Within ML-HSE, melt-quenched amorphous (SiO2)0.693(La2O3)0.17(Al2O3)0.137 (remark: a learned potential made the glass) is found to have an estimated band gap including tail states of 5.71 eV.
Within ML-r2SCAN+D3, melt-quenched amorphous Si43As28Te22Se7 (at.%) (remark: a learned potential made the glass) is found to have an estimated energy gap excluding band tails of 1.44 eV.
Within ML-HSE, amorphous Si58Au35Y7 oxide (remark: a learned potential made the glass) is found to have an estimated band gap including tail states of 4.24 eV.
Within ML-r2SCAN+D3, melt-quenched amorphous Ca12Te88 (at.%) (remark: a learned potential made the glass) is found to have an estimated energy gap excluding band tails of 1.03 eV.
Within ML-r²SCAN, melt-quenched amorphous Si0.54Mg0.33Y0.13O1.051N0.369 (remark: a learned potential made the glass) is found to have an estimated band gap including tail states of 3.52 eV.
Within ML-r2SCAN+D3, melt-quenched amorphous Ge9As22Te23Se46 (at.%) (remark: a learned potential made the glass) is found to have an estimated energy gap excluding band tails of 1.42 eV.
Within ML-r²SCAN, melt-quenched amorphous Ta0.43Si0.29Sr0.28O1.29N0.43 (remark: a learned potential made the glass) is found to have an estimated band gap including tail states of 2.89 eV.
Within ML-r²SCAN, melt-quenched amorphous (SiO2)0.627(Ta2O5)0.28(Y2O3)0.053(TiO2)0.04 (remark: a learned potential made the glass) is found to have an estimated band gap including tail states of 3.79 eV.
Within ML-HSE, melt-quenched amorphous (Ta2O5)0.438(SiO2)0.328(Y2O3)0.125(TiO2)0.109 (remark: a learned potential made the glass) is found to have an estimated band gap including tail states of 4.68 eV.
Within ML-r²SCAN, melt-quenched amorphous (SiO2)0.919(La2O3)0.081 (remark: a learned potential made the glass) is found to have an estimated band gap including tail states of 4.58 eV.
amorphous As33Pb16Si8Te43 was studied in ML-HSE (remark: a learned potential made the glass), where its estimated energy gap excluding band tails equals 1.44 eV.
Within ML-r2SCAN+D3, amorphous Ge22Te57Se21 (remark: a learned potential made the glass) is found to have an estimated energy gap excluding band tails of 1.08 eV.
Within ML-HSE, melt-quenched amorphous Ge23Si13Se64 (at.%) (remark: a learned potential made the glass) is found to have an estimated energy gap excluding band tails of 2.34 eV.
Within ML-r2SCAN+D3, amorphous Ge44Sb7As12Se37 (remark: a learned potential made the glass) is found to have an estimated energy gap excluding band tails of 1.27 eV.
Within ML-r²SCAN, amorphous SiAlTaO$_{x}$N$_{y}$ (Si:Al:Ta = 48:44:8, O:N = 65:35) (remark: a learned potential made the glass) is found to have an estimated band gap including tail states of 3.00 eV.
melt-quenched amorphous Ge36Sb4Te60 (at.%) was studied in ML-r2SCAN+D3 (remark: a learned potential made the glass), where its estimated energy gap excluding band tails equals 0.90 eV.
Within ML-r2SCAN+D3, melt-quenched amorphous Ge30Si19S51 (at.%) (remark: a learned potential made the glass) is found to have an estimated energy gap excluding band tails of 1.89 eV.
Within ML-HSE, melt-quenched amorphous Ga10Si5Te60Se25 (at.%) (remark: a learned potential made the glass) is found to have an estimated energy gap excluding band tails of 1.38 eV.
melt-quenched amorphous Al13Sb32Te16Se39 (at.%) was studied in ML-HSE (remark: a learned potential made the glass), where its estimated energy gap excluding band tails equals 1.81 eV.
amorphous Mg59Si32Ta9 oxynitride with 8% N was studied in ML-HSE (remark: a learned potential made the glass), where its estimated band gap including tail states equals 4.66 eV.
melt-quenched amorphous (SrO)0.531(SiO2)0.427(Al2O3)0.042 was studied in ML-r²SCAN (remark: a learned potential made the glass), where its estimated band gap including tail states equals 4.17 eV.
Within ML-r2SCAN+D3, melt-quenched amorphous Ga4Sb7Se89 (at.%) (remark: a learned potential made the glass) is found to have an estimated energy gap excluding band tails of 1.35 eV.
Within ML-HSE, amorphous Al68La25Si7 oxide (remark: a learned potential made the glass) is found to have an estimated band gap including tail states of 5.35 eV.
melt-quenched amorphous (SiO2)0.726(Al2O3)0.191(Y2O3)0.083 was studied in ML-HSE (remark: a learned potential made the glass), where its estimated band gap including tail states equals 5.79 eV.